According to ML-r2SCAN+rVV10 with HSE06 band edges, monolayer arsenene on CoSi2(110) (remark: this method failed a lab check) has a φBn of 0.74 eV. According to ML-r2SCAN+rVV10 with HSE06 band edges, WSi2N4 monolayer contacted by ruthenium(11-20) (remark: this method failed a lab check) has a φBn of 0.57 eV. At the ML-r2SCAN+rVV10 with HSE06 band edges level, phosphorene monolayer contacted by copper(110) (remark: this method failed a lab check) shows a φBn of 0.44 eV. At the ML-r2SCAN+rVV10 with HSE06 band edges level, zirconium diselenide monolayer contacted by hafnium(10-10) (remark: this method failed a lab check) shows a φBn of 0.40 eV. According to ML-r2SCAN+rVV10 with HSE06 band edges, gallium selenide monolayer contacted by cadmium(10-10) (remark: this method failed a lab check) has a φBn of 0.73 eV. At the ML-r2SCAN+rVV10 with HSE06 band edges level, monolayer ZrS3 on IrO2(110) (remark: this method failed a lab check) shows a φBn of 0.75 eV. According to ML-r2SCAN+rVV10 with HSE06 band edges, lead iodide monolayer contacted by antimony(01-12) (remark: this method failed a lab check) has a φBn of -0.01 eV. According to ML-r2SCAN+rVV10 with HSE06 band edges, α-In2Se3 monolayer (tetrahedral indium down) contacted by nickel(111) (remark: this method failed a lab check) has a φBn of 0.25 eV. According to ML-r2SCAN+rVV10 with HSE06 band edges, WSSe monolayer (Se side down) contacted by Ti2CCl2 (remark: this method failed a lab check) has a φBn of 1.45 eV. According to ML-r2SCAN+rVV10 with HSE06 band edges, gallium selenide monolayer contacted by niobium disulfide (remark: this method failed a lab check) has a φBn of 2.46 eV. At the ML-r2SCAN+rVV10 with HSE06 band edges level, monolayer WSe2 on Mo(100) (remark: this method failed a lab check) shows a φBn of 0.67 eV. At the ML-r2SCAN+rVV10 with HSE06 band edges level, tin selenide monolayer contacted by silver(100) (remark: this method failed a lab check) shows a φBn of 0.58 eV. At the ML-r2SCAN+rVV10 with HSE06 band edges level, bismuth oxychloride monolayer contacted by cobalt(10-10) (remark: this method failed a lab check) shows a φBn of -0.36 eV. At the ML-r2SCAN+rVV10 with HSE06 band edges level, lead iodide monolayer contacted by platinum(100) (remark: this method failed a lab check) shows a φBn of 0.93 eV. At the ML-r2SCAN+rVV10 with HSE06 band edges level, WSi2N4 monolayer contacted by zirconium(10-10) (remark: this method failed a lab check) shows a φBn of 0.23 eV. According to ML-r2SCAN+rVV10 with HSE06 band edges, molybdenum disulfide monolayer contacted by copper(111) (remark: this method failed a lab check) has a φBn of 0.50 eV.